Estimated by a model fitted to DFT

Calculations on I4/mmm TiGa3(101) on Pnma PbBr2(101) with ML-r2SCAN+rVV10 (remark: this method failed a lab check: work of separation) yield a work of separation of 0.7 J m⁻².

Calculations on HfO₂(100) (polar orthorhombic hafnia structure) covered by Mg(0001) with ML-r2SCAN+rVV10 (remark: this method failed a lab check: a work of adhesion's change between two substrates) yield a work of separation of 1 J m⁻².

With ML-r2SCAN+rVV10, we obtain for P63/mmc Co(0001) on P4/mmm SrNb4O6(001) a work of separation of 1.7 J m⁻².

Calculations on W₂B(101) on Nb₃Au(111) with ML-r2SCAN+rVV10 yield a work of separation of 5.3 J m⁻².